Surrogate-model predictions

Pnma Ni2Si(101) on Pnma SnS(100)
functional: estimated r²SCAN+rVV10
remark: this method failed a lab check: work of separation
work of separation: 1.1 J m-2

Cmcm SnSe(010)/Ibam Ba$_2$ZnAs$_2$(010) interface
functional: estimated r²SCAN+rVV10
work of separation: 0.6 J m-2

Fd-3m HfMo$_2$(111)/R-3m NaScO$_2$(0001) interface
functional: estimated r²SCAN+rVV10
remark: this method failed a lab check: work of separation
work of separation: 1.6 J m-2

Pa-3 PdSb$_2$(110)/F-43m SiGe(110) interface
functional: estimated r²SCAN+rVV10
remark: this method failed a lab check: work of separation
work of separation: 1.9 J m-2

P6$_3$/mmc CaIn$_2$P$_2$(10-10)/Fd-3m Ge(110) interface
functional: estimated r²SCAN+rVV10
work of separation: 1 J m-2

Im-3m Ta(110) on Pbcn W2C(010)
functional: estimated r²SCAN+rVV10
work of separation: 5.5 J m-2

Fm-3m Li$_2$Se(110)/P2$_1$/c As$_2$Se$_3$(010) interface
functional: estimated r²SCAN+rVV10
work of separation: 0.4 J m-2

P4/mmm TiAl(001)/Cmcm SrSn(010) interface
functional: estimated r²SCAN+rVV10
work of separation: 1.7 J m-2

P6$_3$/mmc V$_2$AlC(0001)/F-43m CdS(100) interface
functional: estimated r²SCAN+rVV10
remark: this method failed a lab check: work of separation
work of separation: 3 J m-2

I4$_1$/amd MoB(001)/Cmcm YGe(010) interface
functional: estimated r²SCAN+rVV10
work of separation: 2.9 J m-2

Cmcm HfSi$_2$(010)/Fddd TiGe$_2$(111) interface
functional: estimated r²SCAN+rVV10
work of separation: 2.7 J m-2

YVO$_4$(110) (zircon structure) with an Y(0001) overlayer
functional: estimated r²SCAN+rVV10
remark: this method failed a lab check: a work of adhesion's change between two substrates
work of separation: 2.2 J m-2